Output of a DFT surrogate (not first-principles results)

[ML-r²SCAN+rVV10] cubic TiN(100)/cubic CdS(110) interface (remark: this method failed a lab check): ideal work of separation (W_sep) = 0.7 J/m2
[ML-r²SCAN+rVV10] D88 Ti5Si3(10-10)/monoclinic CuAl(001) interface (remark: this method failed a lab check): ideal work of separation (W_sep) = 3.8 J/m2
[ML-r²SCAN+rVV10] face-centered cubic Au(110)/cubic GaAs(100) interface, coincidence cell 2 (remark: this method failed a lab check): ideal work of separation (W_sep) = 1.8 J/m2
[ML-r²SCAN+rVV10] hexagonal AlN(11-20)/ferroelectric orthorhombic HfO2(110) interface (remark: this method failed a lab check): ideal work of separation (W_sep) = 2.3 J/m2
[ML-r²SCAN+rVV10] TiO2(112) [I41/amd]/trigonal SiO2(01-11) interface (remark: this method failed a lab check): ideal work of separation (W_sep) = 2.0 J/m2
[ML-r²SCAN+rVV10] hexagonal MoS2(0001)/orthorhombic Ag2SO4(001) interface (remark: this method failed a lab check): ideal work of separation (W_sep) = 0.4 J/m2
[ML-r²SCAN+rVV10] GaSe(0001) [P63/mmc]/cubic BAs(110) interface (remark: this method failed a lab check): ideal work of separation (W_sep) = 0.2 J/m2
[ML-r²SCAN+rVV10] monoclinic NdSe2(100)/cubic Mg2Ge(111) interface (remark: this method failed a lab check): ideal work of separation (W_sep) = 0.7 J/m2
[ML-r²SCAN+rVV10] orthorhombic Sb2Se3(100)/NaCl-type InTe(110) interface (remark: this method failed a lab check): ideal work of separation (W_sep) = 0.3 J/m2
[ML-r²SCAN+rVV10] Cmcm YGe3(010) on R-3m Bi(01-12) (remark: this method failed a lab check): ideal work of separation (W_sep) = 1.4 J/m2
[ML-r²SCAN+rVV10] P-31c Ti6O(0001) on F-43m GaAs(100), fit 4 (remark: this method failed a lab check): ideal work of separation (W_sep) = 3.4 J/m2
[ML-r²SCAN+rVV10] Cmcm ZrTe5(010) on F-43m CdS(110) (remark: this method failed a lab check): ideal work of separation (W_sep) = 0.3 J/m2